crystal & symmetry & theory & absorption of a small sphere in water (700 to 1350 nm) [μm²/μm³] \\
\hline
trimanganese diphosphide (Mn$_{3}$P$_{2}$) & C2/m, #12 & ML-r2SCAN & 4.9 \\
Zr3Sc2Ni6AgIr3 & P4/mmm & ML-r2SCAN & 3.6 \\
Y$_{4}$SiC$_{2}$P & P-6m2, #187 & ML-r2SCAN & 5.3 \\
Sr$_{2}$Al$_{3}$Zn$_{2}$Fe$_{4}$Rh & Cm, #8 & ML-r2SCAN & 5.5 \\
Ce$_{3}$S$_{4}$ & R-3m, #166 & ML-r²SCAN+rVV10 & 6.7 \\
Mg$_{3}$NpNb$_{2}$Ga$_{3}$ & P4/nmm, #129 & ML-r2SCAN & 4.2 \\
In$_{3}$Ca$_{4}$Pb$_{4}$ & I-43m, #217 & ML-r2SCAN & 4.0 \\
Ti$_{4}$AlAsC$_{2}$ & P-6m2, #187 & ML-r2SCAN & 6.1 \\
Ni$_{2}$SnSe$_{3}$ & P-3m1, #164 & ML-r²SCAN+rVV10 & 5.2 \\
Pd$_{2}$SnMg & P4/mmm, #123 & ML-r2SCAN & 4.7 \\
Ca$_{4}$YGa$_{5}$ & P4/mmm, #123 & ML-r2SCAN & 6.0 \\
Pt9AgGa2 & P4/mmm & ML-r2SCAN & 4.0 \\
Si8Ag5Ir5 & C2/m & ML-r2SCAN & 5.3 \\
La2Bi2GeSi & P-6m2 & ML-r2SCAN & 5.5 \\
Ba4MgFe3O12 & Im-3m & ML-r²SCAN+U & 15 \\
La$_{2}$Ni$_{2}$Br & P6$_{3}$/mmc, #194 & ML-r²SCAN+rVV10 & 6.8 \\